{"compound": "Si (001) with a Zr5Ge3 overlayer, with interfacial Bi", "method": "ML-r2SCAN with HSE06 band edges", "remark": "this method failed a lab check", "electron barrier [eV]": 0.29}